At the ML-r2SCAN+rVV10 level, BaNiSb2 (Cmcm) shows a compression modulus of 63 GPa.
According to ML-r2SCAN+rVV10, CaAl2Se4 (Cccm) has a compression modulus of 39 GPa.
According to ML-DFT (r2SCAN), Pu2ThScSbO12 (P2/m) has a compression modulus of 142 GPa.
At the ML-r2SCAN+rVV10 level, Hf(SeO3)2 (R3) shows a compression modulus of 28 GPa.
According to ML-r2SCAN+U, CaMn2O(VO4)2 (Pnma) has a compression modulus of 86 GPa.
At the ML-r2SCAN+rVV10 level, bismuth phosphide (Fm-3m) shows a compression modulus of 73 GPa.
At the ML-r2SCAN+rVV10 level, C28H28CoCu2O12 (P-1) shows a compression modulus of 22 GPa.
According to ML-DFT (r2SCAN), CaNiGeH (P4/nmm) has a compression modulus of 68 GPa.